Estimates, from a fitted model

# ML-estimated linear thermal expansion coefficient [ppm/K]; ML-estimated shear modulus [GPa]; ML-estimated incompressibility [GPa]; ML-estimated atomic volume [Å^3]
DyNi2Bi2 | 15, 29.3, 83, 20.7
ErBrO | 17, 27.4, 44.9, 20.0
Cd3Se2Cl2 | 18, 13.5, 35.8, 25.9
LaI3O8 | 21, 22.4, 51, 16.08
Mg2.99Y0.01Sb1.5As0.5 | 21, 17.4, 42.9, 25.0
DyAs5O14 (P1, no. 1) | 9, 35.7, 67, 13.34
KCoI3 | 30, 6.4, 14.3, 35.4
Ti(CrO4)2 | 12, 28.2, 44.0, 13.87
Mn2Re2O7 | 6.1, 76, 178, 11.13
LaSrO3 | 12, 45.5, 97, 16.67
Co0.63Zn0.37O | 12, 62, 170, 9.99
Si2P2O | 6.0, 32.5, 45.9, 18.23
Al2Be3Ge6O18 | 0.8, 63, 154, 12.03
Ca2Sm4Ga2O11 | 11, 71, 147, 13.02
YBr2.98F0.02 (R-3, no. 148) | 24, 8.2, 14.3, 34.6
AgF0.9H0.1 | 24, 10.7, 61, 14.60
Nb0.1Ta0.9C0.99 | 7.1, 221, 344, 10.97
Sr4Fe12O27 | 11, 40.8, 98, 12.45
Sr3Mg2S5 | 14, 35.9, 59, 23.4
Zn16S7 (I-43m) | 19, 27.8, 60, 18.46
Ti2MgC | 9, 71, 112, 14.94
Cu0.65Ga0.62Ge0.385S1.6Se0.4 (I-42d, no. 122) | 9, 31.5, 68, 20.1
Cs3Ni60 | 13, 66, 151, 12.16
Hf0.2Ag0.8 | 15, 40.8, 112, 17.59
Er2In5Rh | 15, 41.1, 80, 22.4
cobalt monohydride (CoH) | 14, 97, 196, 6.49
Zn2B4PdO10 | 7.0, 83, 176, 9.17
K4H3Pd2Br11 | 37, 5.5, 12.2, 28.0
RbCu4Ga5S12 | 11, 26.1, 52, 20.6
Tb0.1Yb0.9GaGe | 16, 37.4, 69, 20.8
Ca2O6TaY | 9, 83, 150, 13.06
SiCd2 | 16, 33.3, 63, 21.9